Surrogate-model predictions

According to ML-estimated r2SCAN+rVV10, Pm-3m ZrIr3(100) on Fm-3m Co2FeSi(111) has a work of separation of 5.6 J/m².
At the ML-estimated r2SCAN+rVV10 level, a cubic HfMo2(110)/orthorhombic Ba2ZnBi2(011) stack (remark: this method failed a lab check: work of separation) shows a work of separation of 2.05 J/m².
At the ML-estimated r2SCAN+rVV10 level, the Bi(0001)/Ca-terminated CaTiO3(010) interface (remark: this method failed a lab check: a work of adhesion's change between two substrates) shows a work of separation of 0.39 J/m².
According to ML-estimated r2SCAN+rVV10, a cubic Ca(111)/orthorhombic ScGe(010) stack has a work of separation of 1.2 J/m².
According to ML-estimated r2SCAN+rVV10, Pm-3m LaZn(111) on Pnma Co2Si(001) has a work of separation of 3.01 J/m².
At the ML-estimated r2SCAN+rVV10 level, a hexagonal Ta4AlC3(0001)/hexagonal Sc2O2S(0001) stack (remark: this method failed a lab check: work of separation) shows a work of separation of 1.6 J/m².
According to ML-estimated r2SCAN+rVV10, the Be(0001)/α-cristobalite-type SiO2(111) interface (remark: this method failed a lab check: a work of adhesion's change between two substrates) has a work of separation of 0.52 J/m².
At the ML-estimated r2SCAN+rVV10 level, a cubic Cs(100)/hexagonal ZrNi3(0001) stack shows a work of separation of 1.08 J/m².